Surrogate-model predictions for known or invented materials (not simulated directly):

IrMg7Pr24 (P4/mmm) by ML-r2SCAN meta-GGA => plasma frequency 2.04 eV
Ba2ZnCoO4 (P3121) by ML-r2SCAN+U => shear modulus of elasticity 33.6 GPa
BaIrAs (P1), (101) surface by ML-r2SCAN meta-GGA => work function 2.67 eV
Al25Co21Ge2Rh6 (R-3m), neutral Co vacancy (V(Co)), Co-rich limit by ML-r2SCAN meta-GGA => defect formation energy 0.22 eV
F8GaNa2W (Cmmm) by ML-r2SCAN+U => m_e* 0.61 m_0
Bi(ClO4)3 (P63/m), (10-11) surface by ML-r2SCAN meta-GGA => surface energy γ 0.13 J m⁻²
AsBeNa (P4/nmm) by ML-TASK => estimated electronic band gap 2.43 eV
Ba5La9SbTe11 (P2) by ML-r2SCAN+rVV10 => compression modulus 47.2 GPa
interface of β-Ga0.5Al1.5O3 with β-Al1.25In0.25Ga0.5O3 on β-Ga2O3(010) by an ML model of a dielectric-dependent hybrid with spin–orbit coupling (remark: this method failed a lab check) => band offset VBM(first layer) − VBM(second layer) 0.02 eV
(110)-oriented OScTc surface (P4/nmm) by ML-RPBE => DFT-RPBE adsorption energy E_ads of Cl -1.94 eV
C3La8O11P2 (R32) by ML-r2SCAN meta-GGA => direction-averaged phonon thermal conductivity of the isotopically pure crystal at 300 K from the Boltzmann transport equation with r2SCAN 1.52 W/m-K
Ca5CuGaGe6Sn6 (P1) by ML-HSE06 hybrid DFT => estimated electronic band gap 0.00 eV
(10-11)-oriented BaGe2Ni3 surface (P6/mmm) by ML-r2SCAN meta-GGA => surface energy γ 0.80 J m⁻²
DyMn12 (I-4m2), (101) surface by an ML model of the study of adsorption in HSE06+D4 (starting from r2SCAN+rVV10's structures) => ΔE_O* (HSE06+D4) -2.02 eV
Al4IrRhSr2 (Amm2) by ML-r2SCAN meta-GGA => plasma frequency 4.00 eV
CuAlSiTe4 (I-4) by ML-r2SCAN meta-GGA => m_e* 0.50 m_0
(10-10)-oriented Cr3GeTi2 surface (P63/mmc) by ML-r2SCAN meta-GGA => work function 4.22 eV
SrCaMgP2 (P3m1), Cu on Ca's site by ML-r2SCAN with HSE06 band edges (remark: further charges may be stable) => acceptor ionization energy (0/−) 0.45 eV
Sb (R-3m), dilute Pt solute by ML-r2SCAN+rVV10 => solution energy relative to the elemental solute 0.11 eV
Ca5CuLi4P7Zn2 (P-1) by ML-r2SCAN meta-GGA => estimated electronic band gap 0.28 eV
YCu5 (0001)/CuInS2 (110) interface by ML-r2SCAN+rVV10 (remark: this method failed a lab check) => work of separation (WoS) 1.83 J m⁻²
Nb0.9Si0.1O2.45/monolayer MoS2 insulator-semiconductor interface by ML-r2SCAN with hybrid band edges (remark: a learned potential made the glass; this method failed a lab check) => ΔE_c (insulator minus the semiconductor) 0.39 eV
ScPdAl (Imma) by ML-DFT (PBEsol) => shear modulus of elasticity 63 GPa
KNd3Te4 (P63/mmc) by ML-r2SCAN+rVV10 => formation energy from the elements -1.68 eV atom⁻¹